| Compound | Theory | Remark | ΔE$_{f}$ [eV atom⁻¹] |
|---|---|---|---|
| non-crystalline Si$_{0.62}$Al$_{0.23}$B$_{0.15}$O$_{0.777}$N$_{0.689}$ | ML-r2SCAN+rVV10 | a learned potential made the glass | -1.99 |
| non-crystalline (In$_{2}$O$_{3}$)$_{0.325}$(Al$_{2}$O$_{3}$)$_{0.301}$(SnO$_{2}$)$_{0.374}$ | ML-r2SCAN+rVV10 | a learned potential made the glass | -2.27 |
| non-crystalline Si$_{61}$N$_{22}$H$_{17}$ (at.%, mass density 2.235 g cm⁻³) | ML-r2SCAN+rVV10 | a learned potential made the glass | -0.24 |
| non-crystalline Si$_{34}$Te$_{27}$Se$_{39}$ | ML-r2SCAN+rVV10 | a learned potential made the glass | -0.22 |
| amorphous Nb88Zr12 oxide | ML-r2SCAN+rVV10 | a learned potential made the glass | -2.93 |
| amorphous Ga78Ti22 oxynitride with 31% N | ML-r2SCAN+rVV10 | a learned potential made the glass | -1.83 |
| non-crystalline Zr$_{0.89}$Ti$_{0.11}$O$_{1.333}$N$_{0.444}$ | ML-r2SCAN+rVV10 | a learned potential made the glass | -3.11 |
| a-Co$_{47}$Fe$_{33}$Zr$_{11}$B$_{9}$ | ML-r2SCAN meta-GGA | a learned potential made the glass | 0.00 |
| non-crystalline Si$_{0.92}$Mg$_{0.08}$O$_{0.591}$N$_{0.886}$ | ML-r2SCAN+rVV10 | a learned potential made the glass | -1.74 |
| amorphous In48Si31Te21 | ML-r2SCAN+rVV10 | a learned potential made the glass | -0.04 |
| non-crystalline (HfO$_{2}$)$_{0.61}$(Al$_{2}$O$_{3}$)$_{0.182}$(Sc$_{2}$O$_{3}$)$_{0.117}$(SiO$_{2}$)$_{0.091}$ | ML-r2SCAN+rVV10 | a learned potential made the glass | -3.56 |
| non-crystalline Zr$_{76}$B$_{15}$N$_{9}$ (mass density 2.812 g cm⁻³) | ML-r2SCAN+rVV10 | a learned potential made the glass | -0.19 |
| non-crystalline B$_{0.53}$Si$_{0.29}$Ga$_{0.18}$O$_{0.805}$N$_{0.56}$ | ML-r2SCAN+rVV10 | a learned potential made the glass | -1.81 |
| non-crystalline Ni$_{17}$P$_{8}$Te$_{75}$ | ML-r2SCAN meta-GGA | a learned potential made the glass | 0.04 |
| non-crystalline Te$_{54}$Se$_{46}$ | ML-r2SCAN+rVV10 | a learned potential made the glass | 0.10 |
| amorphous Al37La23Ge23B17 oxide | ML-r2SCAN+rVV10 | a learned potential made the glass | -2.89 |
| non-crystalline Si$_{40}$N$_{35}$H$_{25}$ (at.%, mass density 2.269 g cm⁻³) | ML-r2SCAN+rVV10 | a learned potential made the glass | -0.61 |
| amorphous Si26S74 | ML-r2SCAN+rVV10 | a learned potential made the glass | -0.50 |
| amorphous Al75Cu13In12 oxide | ML-r2SCAN+rVV10 | a learned potential made the glass | -2.85 |
| non-crystalline (SnO$_{2}$)$_{0.83}$(ZnO)$_{0.1}$(TiO$_{2}$)$_{0.07}$ | ML-r2SCAN+rVV10 | a learned potential made the glass | -1.83 |
| non-crystalline Hf$_{44}$Si$_{56}$ (mass density 1.914 g cm⁻³) | ML-r2SCAN+rVV10 | a learned potential made the glass | -0.36 |
| a-Fe$_{75}$Zr$_{6}$Si$_{12}$P$_{7}$ | ML-r2SCAN meta-GGA | a learned potential made the glass | -0.12 |
| non-crystalline (GeO$_{2}$)$_{0.56}$(BaO)$_{0.341}$(B$_{2}$O$_{3}$)$_{0.099}$ | ML-r2SCAN+rVV10 | a learned potential made the glass | -2.33 |
| non-crystalline Si$_{71}$C$_{12}$N$_{9}$H$_{8}$ (at.%, mass density 2.152 g cm⁻³) | ML-r2SCAN+rVV10 | a learned potential made the glass | 0.12 |